# Values estimated by a neural network for known or invented materials

tetragonal Y₂NiFeGe₂ (P4̄m2)
functional: ML-r2SCAN meta-GGA
bulk elastic modulus: 96 GPa

monoclinic RbNaGeO₃ (C2/c)
functional: ML-r2SCAN meta-GGA
effective hole mass: 4.6 m_0